Estimates from a network trained on simulations (not first-principles results)

* amorphous Sn7Ge15Se78: ML-r2SCAN with HSE06's shift (remark: a learned potential made the glass; this method failed a lab check) estimated E_Tauc 1.51 eV
* amorphous Ag68La32 oxynitride with 8% N: ML-r2SCAN with HSE06's shift (remark: a learned potential made the glass; this method failed a lab check) estimated E_Tauc 2.29 eV
* a-HfO2–MgO (82 mol% HfO2, 18 mol% MgO): ML-r2SCAN with HSE06's shift (remark: a learned potential made the glass; this method failed a lab check) estimated E_Tauc 5.54 eV
* a-Ge10Si7As24Se59 (at.%): ML-r2SCAN with HSE06's shift (remark: a learned potential made the glass; this method failed a lab check) estimated E_Tauc 1.69 eV
* amorphous Sb18Te69Se13: ML-r2SCAN with HSE06's shift (remark: a learned potential made the glass; this method failed a lab check) estimated E_Tauc 0.55 eV
* amorphous Sb54Ga16Te30: ML-r2SCAN with HSE06's shift (remark: a learned potential made the glass; this method failed a lab check) estimated E_Tauc 0.33 eV
* amorphous Si76Zr15Al6Sr3 oxide: ML-r2SCAN with HSE06's shift (remark: a learned potential made the glass; this method failed a lab check) estimated E_Tauc 6.02 eV
* a-Ge32P13Se55 (at.%): ML-r2SCAN with HSE06's shift (remark: a learned potential made the glass; this method failed a lab check) estimated E_Tauc 1.32 eV
* a-HfO2–Nb2O5–WO3–ZrO2 (41.2 mol% HfO2, 17.6 mol% Nb2O5, 22.4 mol% WO3, 18.8 mol% ZrO2): ML-r2SCAN with HSE06's shift (remark: a learned potential made the glass; this method failed a lab check) estimated E_Tauc 4.17 eV
* a-Ge18As34Te48 (at.%): ML-r2SCAN with HSE06's shift (remark: a learned potential made the glass; this method failed a lab check) estimated E_Tauc 0.68 eV
* a-SiO2–B2O3–CaO (78.7 mol% SiO2, 9.3 mol% B2O3, 12 mol% CaO): ML-r2SCAN with HSE06's shift (remark: a learned potential made the glass; this method failed a lab check) estimated E_Tauc 7.24 eV
* a-BaO-PbO (molar ratio 88:12): ML-r2SCAN with HSE06's shift (remark: a learned potential made the glass; this method failed a lab check) estimated E_Tauc 3.02 eV
* a-As19Te20Se61 (at.%): ML-r2SCAN with HSE06's shift (remark: a learned potential made the glass; this method failed a lab check) estimated E_Tauc 1.09 eV
* a-SiO2–Y2O3–ZrO2 (86.2 mol% SiO2, 6.4 mol% Y2O3, 7.4 mol% ZrO2): ML-r2SCAN with HSE06's shift (remark: a learned potential made the glass; this method failed a lab check) estimated E_Tauc 6.13 eV
* amorphous Si83Al14Ba3 oxynitride with 69% N: ML-r2SCAN with HSE06's shift (remark: a learned potential made the glass; this method failed a lab check) estimated E_Tauc 4.84 eV
* a-TeO2–GeO2–B2O3 (51.7 mol% TeO2, 33.3 mol% GeO2, 14.9 mol% B2O3): ML-r2SCAN with HSE06's shift (remark: a learned potential made the glass; this method failed a lab check) estimated E_Tauc 3.95 eV
* a-TiO2-SiO2 (molar ratio 66:34): ML-r2SCAN with HSE06's shift (remark: a learned potential made the glass; this method failed a lab check) estimated E_Tauc 4.30 eV
* a-Si6Se46S48 (at.%): ML-r2SCAN with HSE06's shift (remark: a learned potential made the glass; this method failed a lab check) estimated E_Tauc 1.83 eV
* a-Si0.82B0.18O0.8N0.74: ML-r2SCAN with HSE06's shift (remark: a learned potential made the glass; this method failed a lab check) estimated E_Tauc 5.08 eV
* a-Ge12Te66Se22 (at.%): ML-r2SCAN with HSE06's shift (remark: a learned potential made the glass; this method failed a lab check) estimated E_Tauc 0.70 eV
* a-Zr32In30Ag10Se28 (at.%): ML-r2SCAN with HSE06's shift (remark: a learned potential made the glass; this method failed a lab check) estimated E_Tauc 1.64 eV
* a-TiO2–ZrO2–Al2O3–Nb2O5 (58.5 mol% TiO2, 24.6 mol% ZrO2, 8.8 mol% Al2O3, 8.2 mol% Nb2O5): ML-r2SCAN with HSE06's shift (remark: a learned potential made the glass; this method failed a lab check) estimated E_Tauc 4.16 eV
* a-SiO2–SrO (62 mol% SiO2, 38 mol% SrO): ML-r2SCAN with HSE06's shift (remark: a learned potential made the glass; this method failed a lab check) estimated E_Tauc 6.14 eV
* a-Sn10Ge33Se57 (at.%): ML-r2SCAN with HSE06's shift (remark: a learned potential made the glass; this method failed a lab check) estimated E_Tauc 1.18 eV